crystal, space group, case, functional, remark, result
Li₃TeS₄, Cm, -, ML-r²SCAN, -, shear modulus 9.7 GPa
V₂AgS₄ (2L), -, -, ML-r²SCAN+rVV10, this method failed a lab check, interlayer separation energy 0.438 J/m2
MnH₁₀Al₈O₁₂, I4₁/acd, -, ML-r²SCAN+U+rVV10, -, mh 13.4 m₀
TeSe₅, C2, Se-site Sb (SbSe), ML-r²SCAN+rVV10 with HSE06 band edges, further charges may be stable, (0/-) thermodynamic transition level above the valence band edge 0.34 eV
cubic BaO(100) on tetragonal CuAlS₂(101), -, -, ML-r²SCAN+rVV10 with HSE06 band edges, -, valence-band edge of BaO above that of CuAlS₂ 1.05 eV
Cs₂HfPb₃S₆, Cmcm, -, ML-r²SCAN, -, shear modulus 18.3 GPa
Be₂(AsO₄)(OH)·2H₂O, P2₁/c, -, ML-r²SCAN+rVV10, -, estimated bandgap 5.37 eV
cubic Si(110) on tetragonal LaOF(100), -, -, ML-r²SCAN+rVV10 with HSE06 band edges, -, valence-band edge of Si above that of LaOF 3.46 eV
TiCrSi, P6̄2m, -, ML-r²SCAN, -, ρ(300 K) 69 μΩ-cm
Pd₂Ge/AlGaAs₂(001) contact, -, -, ML-r²SCAN, -, interfacial energy γ 0.90 J/m2
(010) SiIn₂GeN₄ surface, Pna2₁, -, an ML model of the study of adsorption in HSE06+D4 (starting from r²SCAN's structures), -, E_ads(S) from HSE06+D4 -0.64 eV
W₃O, Pm3̄n, -, ML-r²SCAN, -, shear modulus 112 GPa